Estimates from a network trained on simulations for real and hypothetical materials (not first-principles results)

Calculations on a-La0.37Si0.32Mg0.26Nb0.05OxNy (N/(N+O) = 0.23) with an ML model of a learned potential yield a ρ of 4.62 g/cc. With an ML model of a learned potential, we obtain for a-Al0.76Ta0.16Si0.08O1.7 a ρ of 3.94 g/cc. With an ML model of a learned potential, we obtain for a-Ge16S30Se32Si22 a ρ of 2.87 g/cc. With an ML model of a learned potential, we obtain for a-Ge41Se20Si17Te22 a ρ of 4.52 g/cc. Calculations on amorphous Si11Se89 with an ML model of a learned potential yield a ρ of 3.75 g/cc. With an ML model of a learned potential, we obtain for amorphous Y78Si22 oxynitride with 12% N a ρ of 4.67 g/cc. With an ML model of a learned potential, we obtain for a-SiO2-Ta2O5-Y2O3-TiO2 (21.2 mol% Ta2O5, 10.3 mol% TiO2 and 7.1 mol% Y2O3, balance SiO2) a ρ of 4.28 g/cc. Calculations on a-Ge37Sb9Te54 with an ML model of a learned potential yield a ρ of 5.63 g/cc.